Estimated by a model fitted to DFT

anatase TiO2, Nb_Ti-Sb_Ti complex by ML-estimated HSE06 → binding energy for E_F pinned at mid-gap -0.09 eV
orthorhombic Si2N2O, Cl on O's site next to F on N's site by surrogate HSE06 → binding energy when E_F lies at the conduction band's bottom -0.11 eV